Surrogate-model predictions for materials that may not exist (not calculations).

ML-r2SCAN meta-GGA predicts that PaZr₅N₆ (101̄) [C2/m] has a ΔE_H₂O* (r2SCAN) of -0.83 eV.
ML-RPBE predicts that ZrBe₄Ni₈Ir (111) [F4̄3m] has a C adsorption energy (RPBE) of 1.89 eV.